Estimated by a model fitted to DFT

When the V3Sb(100)/TaB2(10-12) interface is calculated with estimated r2SCAN+rVV10, the ideal work of separation (W_sep) is 4.16 J m⁻².
We ran estimated r2SCAN+rVV10 on the Co2MnSi(111)/CuInS2(101) interface (remark: this method failed a lab check: work of separation) and found that its ideal work of separation (W_sep) is 2.35 J m⁻².
We ran estimated r2SCAN+rVV10 on P63/mmc Zr(0001) on Pnma ZrGe(110) and found that its ideal work of separation (W_sep) is 3.08 J m⁻².
We ran estimated r2SCAN+rVV10 on the NbSe2(0001)/SrSn2As2(0001) interface and found that its ideal work of separation (W_sep) is 0.45 J m⁻².
When Pmmn Cu3Sn(001) on P63/mmc TiSe(10-10) is calculated with estimated r2SCAN+rVV10, the ideal work of separation (W_sep) is 0.92 J m⁻².
We ran estimated r2SCAN+rVV10 on the CuSe2(010)/MgPd(110) interface and found that its ideal work of separation (W_sep) is 1.64 J m⁻².
When the Ta2C(01-11)/Ti3AlN(110) interface is calculated with estimated r2SCAN+rVV10, the ideal work of separation (W_sep) is 4.11 J m⁻².
When the LiPd(10-10)/TiS3(001) interface is calculated with estimated r2SCAN+rVV10 (remark: this method failed a lab check: work of separation), the ideal work of separation (W_sep) is 1.43 J m⁻².
We ran estimated r2SCAN+rVV10 on the TeO3(01-12)/B6O(0001) interface and found that its ideal work of separation (W_sep) is 4.86 J m⁻².
When the ScGe(111)/CoSi2(111) interface is calculated with estimated r2SCAN+rVV10, the ideal work of separation (W_sep) is 2.4 J m⁻².
We ran estimated r2SCAN+rVV10 on the ZnTe(111)B/MoSe2(0001) interface and found that its ideal work of separation (W_sep) is 0.23 J m⁻².
We ran estimated r2SCAN+rVV10 on the Cu(100)/TiN(100) interface and found that its ideal work of separation (W_sep) is 1.76 J m⁻².
We ran estimated r2SCAN+rVV10 on the Gd2BiO2(001)/TmAu(110) interface and found that its ideal work of separation (W_sep) is 2.18 J m⁻².
When the Pt2Si(100)/HfC(100) interface is calculated with estimated r2SCAN+rVV10, the ideal work of separation (W_sep) is 2.61 J m⁻².
When the Ag(111)/Ca4Bi2O(001) interface is calculated with estimated r2SCAN+rVV10 (remark: this method failed a lab check: work of separation), the ideal work of separation (W_sep) is 0.98 J m⁻².
When the TaNi2(001)/BaHfN2(001) interface is calculated with estimated r2SCAN+rVV10 (remark: this method failed a lab check: work of separation), the ideal work of separation (W_sep) is 1.02 J m⁻².
When Immm RbO(011) on Pnma BaI2(001) is calculated with estimated r2SCAN+rVV10, the ideal work of separation (W_sep) is 0.39 J m⁻².
We ran estimated r2SCAN+rVV10 on the Cu2ZnGeS4(001)/InPO4(011) interface and found that its ideal work of separation (W_sep) is 0.56 J m⁻².
We ran estimated r2SCAN+rVV10 on the Ag3Sn(100)/AlB2(0001) interface and found that its ideal work of separation (W_sep) is 2.03 J m⁻².
When the Ni(100)/Li(100) interface is calculated with estimated r2SCAN+rVV10, the ideal work of separation (W_sep) is 2.62 J m⁻².
We ran estimated r2SCAN+rVV10 on the Nb3Pt(100)/Na4OI2(001) interface (remark: this method failed a lab check: work of separation) and found that its ideal work of separation (W_sep) is 0.64 J m⁻².
When the interface between Na(110) and Sr-terminated SrMoO3(001) is calculated with estimated r2SCAN+rVV10 (remark: this method has passed no lab check, and failed one on pairs that react), the separation work is 0.55 J m⁻².
We ran estimated r2SCAN+rVV10 on the Hf3AlN(001)/Pt(110) interface and found that its ideal work of separation (W_sep) is 5.8 J m⁻².
When the Mo(110)/Ga4GeO8(20-1) interface is calculated with estimated r2SCAN+rVV10 (remark: this method failed a lab check: work of separation), the ideal work of separation (W_sep) is 1.13 J m⁻².